Estimates, from a fitted model

For each compound: ML-estimated band gap E_g [electron-volts]; ML-estimated melting point T_m [K]
Mg<sub>2</sub>TaN<sub>3</sub> | 2.44, 2126
EuZr6N9 | 1.47, 2444
Cu<sub>2</sub>GeCdSe<sub>0.65</sub>S<sub>3.35</sub> | 1.88, 1201
CdSiSb<sub>2</sub> | 0.99, 824
Cs<sub>2</sub>RbTbCl<sub>6</sub> | 6.60, 1147
Al(BO2)3 | 7.46, 1151
Na2Cd3(SeO3)4 | 4.75, 950
CsNaIr2Se4 | 1.04, 1305
Cd<sub>2.4</sub>Mg<sub>0.6</sub>Sb<sub>2</sub> | 0.34, 837
Mg<sub>13</sub>Si<sub>6</sub>Ge<sub>4</sub>H<sub>12</sub>O<sub>34</sub>F<sub>10</sub> | 6.81, 1334
MgNi<sub>3</sub>Si<sub>4</sub>N<sub>8</sub> | 2.58, 1924
MnZnTe<sub>1.9</sub>S<sub>0.1</sub> | 2.10, 1276
Rb<sub>2</sub>Se<sub>7</sub>Zn<sub>6</sub> | 2.63, 1327
Rb<sub>2</sub>BaP<sub>2</sub>Se<sub>11</sub> | 2.24, 843
Ga1.7In0.3S3 | 3.08, 1321
LiHoO<sub>2</sub> | 6.10, 2161